Rough figures, taken from calculations and perturbed at random

Calculations on the (Liᵢ–Zr_Si) defect complex in α-quartz SiO₂ (P3₂21) with approximate HSE06 (remark: the host may rearrange around Zr_Si–Li_i(-1); the host may rearrange around Li_i(-1)) yield a pair binding energy for (Zr_Si-Liᵢ)⁻ formed from Zr_Si⁰ + Liᵢ⁻ (energy cost of separating the pair) of 1.37 eV. Calculations on the (Li_Al–Be_Al) defect complex in wurtzite AlN (P6₃mc) with approximate HSE06 yield a pair binding energy for (Be_Al-Li_Al)⁰ formed from Be_Al⁰ + Li_Al⁰ (energy cost of separating the pair) of 0.15 eV. With approximate HSE06, we obtain for a vacancy of Ca next to a vacancy of Ca in CaF2 (Fm-3m) (remark: the host may rearrange around v_Ca–v_Ca(-2)) a pair binding energy for (V_Ca-V_Ca)²⁻ formed from V_Ca⁻ + V_Ca⁻ (energy cost of separating the pair) of 1.33 eV. Calculations on Sc on Zr's site next to Y on Zr's site in monoclinic ZrO2 (P21/c) with approximate HSE06 (remark: the host may rearrange around Sc_Zr–Y_Zr(0)) yield a pair binding energy for (Sc_Zr-Y_Zr)⁰ formed from Sc_Zr⁰ + Y_Zr⁰ (energy cost of separating the pair) of 1.73 eV. With approximate HSE06, we obtain for N on O's site next to interstitial F in monoclinic HfO2 (P21/c) (remark: N_O–F_i(+2) can rearrange into a lower defect; the host may rearrange around N_O–F_i(+2); N_O–F_i can rearrange into a lower defect; the host may rearrange around F_i(0); F_i can rearrange into a lower defect) a pair binding energy for (N_O-Fᵢ)²⁺ formed from N_O²⁺ + Fᵢ⁰ (energy cost of separating the pair) of 1.74 eV. Calculations on the (Hᵢ–Cl_Se) defect complex in 2H-WSe₂ with approximate HSE06 yield a pair binding energy for p-type limit, E_F = E_v (energy cost of separating the pair) of -0.28 eV. Calculations on Ge on Y's site next to interstitial O in cubic Y2O3 (Ia-3) with approximate HSE06 yield a pair binding energy for (Ge_Y-Oᵢ)⁺ formed from Ge_Y⁺ + Oᵢ⁰ (energy cost of separating the pair) of 0.53 eV. Calculations on Si on Sc's site next to Si on Sc's site in cubic Sc2O3 (Ia-3) with approximate HSE06 yield a pair binding energy for (Si_Sc-Si_Sc)³⁺ formed from Si_Sc⁺ + Si_Sc⁺ + h⁺ (energy cost of separating the pair) of 0.79 eV.